# Machine-learning estimates for known or invented materials (not calculations)

[ML-r²SCAN] NbGa3 on GaP(001): interface energy = 1.1 J m-2
[ML-r²SCAN] Hf2Cu on top of BeTe (001): interface energy = 0.5 J m-2